Estimates, from a fitted model

For each compound: ML-estimated average volume per atom [Å³]; ML-estimated total thermal conductivity [W m⁻¹ K⁻¹]
Ga₀.₁Ge₀.₉V₄S₈: 17.50 2.24
I₂MoH₁₂S₂O₁₄: 12.41 1.52
rubidium lead iodide Rb₂PbI₄ (Pnma): 46.1 0.361
Sc2Mo3O12: 17.22 3.64
CaMn10O15: 10.09 3.51
vanadium cobalt boride VCo₃B₂: 9.14 28.0
GaPH₄NO₄F: 9.44 1.52
PtPH₉N₆I₃: 15.03 1.71
intermetallic YNb: 24.2 22.1
Ce3Si2Pd6: 19.15 4.30
BaH₁₀Ge₆Mo₄Se₂: 15.10 2.45
Pnma H₉PdC₇Cl₂: 11.16 2.71
Sr₃B₂N₄: 16.40 3.28
intermetallic La₀.₅Eu₀.₅: 43.4 8.6
P2₁/c LiEuAsSe₀.₁₈S₂.₈₂: 22.4 1.08
Si₂Ir₂GaSb: 17.20 6.7
intermetallic ZnRu₂: 13.89 33.8
Eu3InS4Cl: 25.1 1.37
Cs2NiS2: 33.1 1.02
La2Pd7P4: 16.98 10.1
strontium zinc selenide SrZnSe₂: 25.8 1.25
Zn₂Sr₂Ge₃H₄O₁₂: 12.20 1.82
CrH₄C₆O₂: 11.60 3.06
YHWO5: 11.74 2.16
Na₀.₀₅K₀.₉₅BSi₂O₆: 12.38 2.79
P2₁/m Sr₂Cu₂C₃H₄O₁₂: 10.80 1.70
intermetallic Co₂SnMo: 13.93 19.9
C2/m K₂SiS₃: 27.1 1.30
HgAgPO₄: 13.57 1.31
ZrNiSbS: 18.00 4.60
GdSiAgS₄: 21.5 0.79
TaH₆C₂SN₃O₄: 11.36 1.50